Machine-learning estimates, not calculations

Compound  Functional  Ideal work of separation [J/m²]
Fd-3m YPt2(110) on P63/mmc Cd(10-10)  ML-predicted r2SCAN+rVV10  2.6